About these data: all values are estimated by a machine-learned model of the named method and are neither calculated nor measured. Some random noise has been added.

Q: What is the estimated HSE06 binding energy (neutral pair relative to its separate neutral parts, positive if bound) for the first-neighbour pair formed by O occupying one Si site and substitutional Zn on the Si site in SiGe, ordered as zinc blende (the real alloy is random)? A: about 1.10 eV.
The entry for bulk 2H-WSe2 with N at a site normally held by Se sitting right next to the C-on-W substitution records the estimated HSE06 binding energy (drop in energy from two distant neutral defects to one neutral pair) as about -0.27 eV.
In the case of an interstitial Mo atom at the boundary between Si(001) and a film of CaGe (remark: an idealized interface), the best-site segregation energy from estimated r2SCAN is -0.8 eV.
Note on a single Mo interstitial at the interface of Mo3Si on Ge(110) (remark: an idealized interface): segregation energy (final minus initial energy as the dopant leaves the semiconductor interior for the best interface site) with estimated r2SCAN is -3.21 eV.
The interface segregation energy (referenced to the dopant inside the semiconductor, negative if the best interface site attracts it) for the Pt2Sn3/Si(001) heterointerface hosting the H_i defect (remark: an idealized interface), according to estimated r2SCAN, is about -1.2 eV.
Based on estimated HSE06, the stepwise interstitial binding energy for the In3V complex in Ge after capturing an extra Ni atom between lattice sites (remark: all defects neutral) is estimated at 1.6 eV.
We report the estimated r2SCAN dopant segregation energy (positive if the dopant prefers the semiconductor interior to every interface site) for interstitial Pd at the interface between IrO2 (rutile type) and Si(111) (remark: an idealized interface) as -0.9 eV.
Checked the estimated HSE06 binding energy of the added interstitial for a complex of one vacancy and three C on adjoining lattice sites in germanium with the Ru_i defect attached (remark: all defects neutral) and got 3.5 eV.
[estimated r2SCAN] The solute segregation energy (energy with the dopant at its preferred interface site less that with it in the semiconductor) for Ru at an interstitial site at the boundary between Si(111) and a film of V3Ge (relaxed from COD 1538974) (remark: an idealized interface) is -3.9 eV.
According to estimated r2SCAN, the solute segregation energy (energy with the dopant at its preferred interface site less that with it in the semiconductor) for one Au atom in an interstitial position at the amorphous La0.8Si0.2O1.6/Si(001) interface (remark: an idealized interface; a learned potential made the glass) equals about -1.1 eV.
[estimated r2SCAN+rVV10] The work of separation (relaxed separated slabs minus the joined interface, per unit area, with the impurity on its preferred side) for Sn(100) bonded to B-ended ZrB2(0001) (aluminium diboride structure) with Mg at an areal density of 5.3 nm^-2 in between (remark: this method has passed no lab check, and failed one on pairs that react) is 1.7 J/m².
According to estimated HSE06, the pair dissociation energy (energy needed to split the neutral pair into isolated neutral defects) for a complex of one Sc atom in an interstitial position and the F_O substitutional defect at nearest-neighbour separation in SnO (P4/nmm) equals 0.07 eV.
The estimated HSE06 data give the interstitial binding energy (relative to the existing neutral cluster and a distant neutral interstitial, positive if bound) for one W atom in an interstitial position trapped by a vacancy whose nearest neighbours include three Be in Si as about 2.2 eV.
The table lists the estimated r2SCAN segregation energy (energy change on moving the dopant from inside the semiconductor to its most stable interface site) for the Cr interstitial at the interface of HfGe2 (C49) on Si(001) (remark: an idealized interface) as -2.0 eV.
For a film of Rh(111) on corundum-type Al2O3(0001) with 12.8 S atoms per square nanometre at the interface (remark: this method failed a lab check: a work of adhesion's change between two substrates), the film-substrate work of separation (including relaxation, with the impurity remaining on the surface where it is more stable) expected from estimated r2SCAN+rVV10 is 0.7 J/m².
Density functional theory with estimated HSE06 puts the pair dissociation energy (energy needed to split the neutral pair into isolated neutral defects) for substitutional Ga on the Ge site and substitutional Ba on the Ge site side by side in germanium at 0.54 eV.
Estimated r2SCAN puts the relaxed separation work for a film of Ni(111) on ZnAl2O4(001) (spinel structure) with a sheet density of 4.6e14 Cl atoms per cm² at the interface (remark: not checked against measurements) at 0.05 J/m2.
The estimated r2SCAN+rVV10 work of separation for Co(0001)/baddeleyite-type ZrO2(001) with 2.5e14 B atoms per square centimetre between film and substrate (remark: this method failed a lab check: a work of adhesion's change between two substrates) is 1.6 J/m2.
